Learned estimates of DFT results for known or invented materials (not calculations).

Calculations on a neutral Al vacancy in RaAl4O7 (space group Pnma) (Al-rich) with ML-r²SCAN yield a defect formation energy of 12.16 eV. With ML-r2SCAN+rVV10, we obtain for a neutral missing S atom (V_S) in Ba16Sn7CS32 (space group P1, #1) (under sulfur-rich conditions) a defect formation energy of 0.86 eV. With ML-r²SCAN, we obtain for a neutral missing Sn atom (V_Sn) in Ta6Sn2GeO18 (space group P-1, #2) (under tin-rich conditions) a defect formation energy of 1.76 eV. Calculations on a neutral N vacancy in Zr3MoN6 (space group Cmc21) (N-rich) with ML-r²SCAN yield a defect formation energy of 2.41 eV. Calculations on a neutral missing O atom (V_O) in Al3CrO6 (space group R3, #146) (under oxygen-rich conditions) with ML-r²SCAN yield a defect formation energy of 6.45 eV. With ML-r2SCAN+rVV10, we obtain for a neutral single vacancy (V_Sb) in Sb (space group R-3m, #166) (under antimony-rich conditions) a defect formation energy of 1.30 eV. With ML-r²SCAN, we obtain for a neutral missing Sr atom (V_Sr) in Ti8Sr5 (space group R-3m, #166) (under strontium-rich conditions) a defect formation energy of 1.19 eV. Calculations on a neutral Ga vacancy in Ta4GaB (space group P3m1) (Ga-rich) with ML-r²SCAN yield a defect formation energy of 3.26 eV.